Within ML-PBEsol+U, Y4MgAg3O12 (P-1) is found to have a birefringence of 0.607. Within ML-r²SCAN+U, Ag2Zn2SiO5 (No. 7) is found to have a predicted least direct gap of 0.88 eV. Within ML-r²SCAN+rVV10 shifted to the HSE06 gap, Rb8Sb2Se (Immm) is found to have a predicted onset above band gap of 0.290 eV. Within ML-r²SCAN, BiTa7O19 (No. 188) is found to have a bulk over shear modulus of 4.93.